Formula; Space group; Case; Theory; Formation energy E_f [eV]
Mn4PbO9; C2/m, no. 12; V_O[0] center, O-rich regime; ML-r²SCAN; 2.19
ScZnO2; P3m1, no. 156; V_Zn[0] center, Zn-rich regime; ML-r²SCAN; 0.19
Cu2FeSiS4; Pmn21; neutral S vacancy, S-rich; ML-HSE06+D3; 3.17
SrBa2SeO6; R-3, no. 148; V_O[0] center, O-rich regime; ML-r²SCAN; 3.04
Rh2TlO4; Pmmn, no. 59; V_O[0] center, O-rich regime; ML-r²SCAN; 2.58
AgSnSe2; P21/c; neutral Ag vacancy, Ag-rich; ML-r²SCAN; 0.50
PdTl3Na3O8; R-3m, no. 166; V_O[0] center, O-rich regime; ML-r²SCAN; 1.94
ZrRa3Ba3O8; P21/c, no. 14; V_Ba[0] center, Ba-rich regime; ML-r²SCAN; 6.72
V2CrKO7; P2/c, no. 13; Vac_V[0] center, V-rich regime; ML-r²SCAN; 10.31
Ti3O4; P21/c, no. 14; V_Ti[0] center, Ti-rich regime; ML-r2SCAN+rVV10; 1.84
C2Ag10Bi2F10N2; C2/c, no. 15; V_N[0] center, N-rich regime; ML-r2SCAN+rVV10; 1.88
Sc4GeSe3; Pm-3m; neutral Sc vacancy, Sc-rich; ML-r2SCAN+rVV10; 1.29
Tl8P8N4O29; C2/c; neutral Tl vacancy, Tl-rich; ML-r2SCAN+rVV10; 2.75
WMgLaNaO6; P21, no. 4; V_O[0] center, O-rich regime; ML-r²SCAN; 6.12
SrPtIn3; I4mm; neutral In vacancy, In-rich; ML-r²SCAN; 1.37
ScPd8In2; C2/m; neutral Sc vacancy, Sc-rich; ML-r²SCAN; 4.21
TiGeSi; Cmcm, no. 63; V_Si[0] center, Si-rich regime; ML-r2SCAN+rVV10; 1.02
PdCs2Se2; Immm, no. 71; V_Se[0] center, Se-rich regime; ML-r2SCAN+rVV10; 2.89
WRh4Mg8; F-43m, no. 216; V_W[0] center, W-rich regime; ML-r²SCAN; 0.46
LiCuKGaTe4; I-4; neutral Te vacancy, Te-rich; ML-r2SCAN+rVV10; 0.94
Pa3Cs4Si4O17; C2/m, no. 12; V_O[0] center, O-rich regime; ML-PBEsol; 5.43
SbBiSe3; Pnma, no. 62; V_Sb[0] center, Sb-rich regime; ML-r2SCAN+rVV10; 2.38
Ir3SnO8; Immm, no. 71; V_Ir[0] center, Ir-rich regime; ML-r²SCAN; 3.50
ZnH6C5O4; P2/c, no. 13; V_O[0] center, O-rich regime; ML-r2SCAN+rVV10; 4.06
Ba2Sc2B4O11; C2/c, no. 15; V_Sc[0] center, Sc-rich regime; ML-r²SCAN; 13.71
MnCu2; P63/mmc, no. 194; V_Mn[0] center, Mn-rich regime; ML-r²SCAN; 1.15
Ti3Si6Sc2; Im-3m, no. 229; V_Ti[0] center, Ti-rich regime; ML-r²SCAN; 2.79
Sn2Au5Sr; Immm, no. 71; V_Sr[0] center, Sr-rich regime; ML-r²SCAN; 3.22
Zr4BaO9; P321, no. 150; V_Zr[0] center, Zr-rich regime; ML-r²SCAN; 14.71
CeCuI4; I-4, no. 82; V_I[0] center, I-rich regime; ML-r2SCAN+rVV10; 2.67
Zn3BaSb3; P63/m, no. 176; V_Zn[0] center, Zn-rich regime; ML-r2SCAN+rVV10; 0.81
HfNiLa2O6; P21/c, no. 14; V_O[0] center, O-rich regime; ML-r2SCAN+U; 6.39